# Values estimated by a neural network for real and hypothetical materials (not calculations)

ML-DFT (r2SCAN) run on Hf2Au [Pnma], (101) surface finished: work function = 4.0 eV
ML-DFT (r2SCAN) run on Sr8ZnCdPd4(100) surface [I4mm] finished: adsorption energy of OH by r2SCAN = -2.3 eV
ML-DFT (r2SCAN) run on Ag [I41/amd], isolated Ga solute atom finished: heat of solution from its element = 0.0 eV
ML-r²SCAN+U+rVV10 run on NiPdF4 [I41/a] finished: mean electron effective mass = 5 m_e
ML-DFT (r2SCAN) run on Bi2CuLa4O10 [I-4m2] (remark: without LO-TO splitting) finished: highest zone-center phonon frequency = 591 cm-1
ML-r²SCAN+rVV10 run on Bi12TiO20 [I23] finished: formation energy = -1.5 eV/atom
ML-DFT (r2SCAN) run on Ta2MoS2 [P4/mbm] finished: shear modulus = 79 GPa
ML-DFT (r2SCAN) run on amorphous Fe0.47Co0.28Y0.2Si0.05 (remark: a learned potential made the glass; the modulus is about 15% above a fully relaxed glass's) finished: Young's modulus = 96 GPa
ML-r²SCAN+rVV10 run on Rb3SmSb2 [Pccm] finished: hole mass = 1.2 m_e
ML-DFT (r2SCAN) run on Tb2MnIr3 [P63/mmc] (remark: 4f levels left out) finished: estimated band gap = 0.0 eV
ML-HSE06 on a learned potential's paths run on CdIn2SnO6 [R3], cadmium vacancy (v_Cd) diffusion, ion charge: 2, path: the easiest finished: migration barrier = 2.5 eV
ML-r²SCAN+rVV10 with HSE06 band edges run on CuRhZrS4 [P4122], Cu on S's site (remark: further charges may be stable) finished: transition level above valence band (+1/0) = 1.0 eV
ML-DFT (r2SCAN) run on Ba3Ti15Ni9Rh [P3], Ni and Ti on each other's sites, charge: 0 finished: energy to exchange two nearby atoms = 1.2 eV
ML-r²SCAN+rVV10 run on Ra2CaF6 [P-3m1], (01-13) surface finished: surface energy = 0.6 J/m2
ML-HSE06+D3 run on KPaSBr4 [C2] finished: formation energy = -1.7 eV/atom
ML-DFT-LDA run on Sc2TeAg(0001) surface [R-3m] finished: work function = 4.3 eV